A fitted model's guesses for materials that may not exist:

Calculations on the (0001) surface plane of magnesium manganese telluride MgMnTe2 (space group R-3m) with ML-r2SCAN yield an ionisation energy of 5.0 eV.

Calculations on intermetallic Mn3Tc (space group Pm-3m) with ML-PBEsol yield an electrical resistivity at 300 K of 33 micro-ohm cm.